Surrogate-model predictions

B on Ga's site next to Ta on Ga's site in beta-Ga2O3 (C2/m) was studied in surrogate DFT-HSE06 (remark: shallow levels aren't counted), where its donor level (+/0) above Ev equals 3.83 eV.
Within ML-estimated DFT-HSE06, Si on Sc's site next to Ta on Sc's site in cubic Sc2O3 (Ia-3) (remark: shallow levels aren't counted) is found to have a transition level (3+/+) above Ev of 4.43 eV.
Within ML-estimated DFT-HSE06, the Co_i–O_i center in alpha-Al2O3 (remark: shallow levels aren't counted) is found to have a triple donor level (3+/2+) above Ev of 0.87 eV.
Within ML-estimated DFT-HSE06, the Fe_Ga–Sn_In center in InGaZnO4 (P2/m) (an ordered alloy) (remark: shallow levels aren't counted) is found to have a donor level (+/0) above Ev of 2.4 eV.
Within surrogate DFT-HSE06, Zn on B's site next to interstitial Be in hexagonal BN (remark: shallow levels aren't counted) is found to have a transition level (+/-) above Ev of 4.57 eV.
The Sb_Zr–N_i center in ordered Hf0.5Zr0.5O2 (Pc) (an ordered alloy) was studied in surrogate DFT-HSE06 (remark: shallow levels aren't counted), where its transition level (0/2-) above Ev equals 4.06 eV.
Within ML-estimated DFT-HSE06, the Li_i–Ni_i center in MgO (remark: shallow levels aren't counted) is found to have a donor level (+/0) above Ev of 6.47 eV.
Within estimated DFT-HSE06, the Fe_i–H_i center in C-type Y2O3 (remark: shallow levels aren't counted) is found to have an acceptor level (0/-) above Ev of 4.25 eV.
Within surrogate DFT-HSE06, Hf on La's site next to P on La's site in hexagonal La2O3 (P-3m1) (remark: shallow levels aren't counted) is found to have a double acceptor level (-/2-) above Ev of 4.66 eV.
The Cl_i–H_i center in anatase TiO2 (I41/amd) was studied in ML-estimated DFT-HSE06 (remark: shallow levels aren't counted), where its double donor level (2+/+) above Ev equals 2.65 eV.
Within estimated DFT-HSE06, Sn on In's site next to interstitial N in bixbyite In2O3 (Ia-3) (remark: shallow levels aren't counted) is found to have a donor level (+/0) above Ev of 1.76 eV.
In on C's site next to Sb on Si's site in 4H-SiC (P63mc) was studied in estimated DFT-HSE06 (remark: shallow levels aren't counted), where its double donor level (2+/+) above Ev equals 0.56 eV.
The In_Zr–Mg_Zr center in baddeleyite (ZrO2) was studied in ML-DFT-HSE06 (remark: shallow levels aren't counted), where its double donor level (2+/+) above Ev equals 0.27 eV.
Within estimated DFT-HSE06, the Se_O–K_i center in rutile SnO2 (P42/mnm) (remark: shallow levels aren't counted) is found to have a transition level (5+/3+) above Ev of 0.22 eV.
Within ML-predicted DFT-HSE06, the Ag_Si–Mn_i center in Si (remark: shallow levels aren't counted) is found to have a double donor level (2+/+) above Ev of 0.09 eV.
The Sr_Hf–Co_i center in monoclinic HfO2 (P21/c) was studied in ML-predicted DFT-HSE06 (remark: shallow levels aren't counted), where its donor level (+/0) above Ev equals 1.94 eV.
Ga on Si's site next to O on Si's site in zinc-blende SiGe (F-43m) (an ordered alloy) was studied in ML-predicted DFT-HSE06 (remark: shallow levels aren't counted), where its acceptor level (0/-) above Ev equals 0.65 eV.
Within ML-estimated DFT-HSE06, the Cu_Be–Mg_Be center in wurtzite BeO (P63mc) (remark: shallow levels aren't counted) is found to have a donor level (+/0) above Ev of 1.16 eV.
La on Ga's site next to O on As's site in zinc-blende GaAs (F-43m) was studied in estimated DFT-HSE06 (remark: shallow levels aren't counted), where its transition level (+/-) above Ev equals 0.89 eV.
Within ML-predicted DFT-HSE06, the Cu_Si–V_O center in alpha-quartz SiO2 (remark: shallow levels aren't counted) is found to have a triple acceptor level (2-/3-) above Ev of 6.34 eV.
Within ML-estimated DFT-HSE06, the N_F–Si_Ca center in cubic CaF2 (remark: shallow levels aren't counted) is found to have a double donor level (2+/+) above Ev of 2.58 eV.
The Si_Hf–Zn_Hf center in HfSiO4 (I41/amd) was studied in ML-DFT-HSE06 (remark: shallow levels aren't counted), where its acceptor level (0/-) above Ev equals 1.21 eV.
The C_N–F_N center in GaN was studied in ML-estimated DFT-HSE06 (remark: shallow levels aren't counted), where its transition level (+/-) above Ev equals 3.03 eV.
The Sb_Ge–Cu_i center in Ge was studied in surrogate DFT-HSE06 (remark: shallow levels aren't counted), where its transition level (2+/0) above Ev equals 0.64 eV.
Within surrogate DFT-HSE06, the Ba_Al–O_N center in AlN (remark: shallow levels aren't counted) is found to have a double acceptor level (-/2-) above Ev of 5.55 eV.
Within ML-predicted DFT-HSE06, Re on Mo's site next to interstitial vanadium (V, which isn't a vacancy) in 2H-MoS2 (P63/mmc) (remark: shallow levels aren't counted) is found to have a donor level (+/0) above Ev of 0.97 eV.
Within ML-predicted DFT-HSE06, the Al_Ge–Li_Ge center in rutile GeO2 (P42/mnm) (remark: shallow levels aren't counted) is found to have a donor level (+/0) above Ev of 0.41 eV.
Within surrogate DFT-HSE06, the Li_B–Sc_B center in cubic BAs (remark: shallow levels aren't counted) is found to have a double acceptor level (-/2-) above Ev of 0.99 eV.